Estimated by a model fitted to DFT

- AcH<sub>2</sub>(111) (Fm-3m) on a Pt<sub>2</sub>Si(112) (I4/mmm) substrate: ML-r2SCAN+rVV10 work of separation W<sub>sep</sub> 2.45 J/m2
- Sc<sub>3</sub>InN(111) (Pm-3m) on a MgO<sub>2</sub>H<sub>2</sub>(0001) (P-3m1) substrate: ML-r2SCAN+rVV10 (remark: this method failed a lab check: work of separation) work of separation W<sub>sep</sub> 0.55 J/m2
- film of Zn(0001) on LaOBr(001): ML-r2SCAN+rVV10 (remark: this method failed a lab check: a work of adhesion's change between two substrates) work of separation W<sub>sep</sub> 0.27 J/m2
- SrZrO<sub>3</sub>(010) (Pnma) on a Ga<sub>2</sub>AsP(100) (P-4m2) [zincblende (110)] substrate: ML-r2SCAN+rVV10 work of separation W<sub>sep</sub> 1.02 J/m2
- CrB<sub>4</sub>(101) (Pnnm) on a ZrSe<sub>3</sub>(001) (P2<sub>1</sub>/m) substrate: ML-r2SCAN+rVV10 (remark: this method failed a lab check: work of separation) work of separation W<sub>sep</sub> 0.72 J/m2
- SrTe(100) (Fm-3m) on a CaF<sub>2</sub>(111) (Fm-3m) substrate: ML-r2SCAN+rVV10 work of separation W<sub>sep</sub> 0.4 J/m2
- LaGa<sub>2</sub>(0001) (P6/mmm) on a TbZn(100) (Pm-3m) substrate: ML-r2SCAN+rVV10 work of separation W<sub>sep</sub> 2.71 J/m2
- Mo<sub>3</sub>B<sub>2</sub>(100) (P4/mbm) on an Y<sub>2</sub>BiO<sub>2</sub>(001) (I4/mmm) substrate: ML-r2SCAN+rVV10 work of separation W<sub>sep</sub> 2.91 J/m2
- AlAs(110) (F-43m) on a Pb<sub>2</sub>ZrTiO<sub>6</sub>(110) (I4mm) [perovskite (100)] substrate: ML-r2SCAN+rVV10 work of separation W<sub>sep</sub> 1.23 J/m2
- MnAl(001) (P4/mmm) on a Pb<sub>2</sub>ZrTiO<sub>6</sub>(110) (I4mm) [perovskite (100)] substrate: ML-r2SCAN+rVV10 (remark: this method failed a lab check: work of separation) work of separation W<sub>sep</sub> 2.02 J/m2
- I-42d ZnGeAs2(110) on Fm-3m SrCl2(110): ML-r2SCAN+rVV10 work of separation W<sub>sep</sub> 0.3 J/m2
- Sr(0001) (P6<sub>3</sub>/mmc) on a Mg<sub>4</sub>Ta<sub>2</sub>O<sub>9</sub>(0001) (P-3c1) substrate: ML-r2SCAN+rVV10 (remark: this method failed a lab check: work of separation) work of separation W<sub>sep</sub> 0.86 J/m2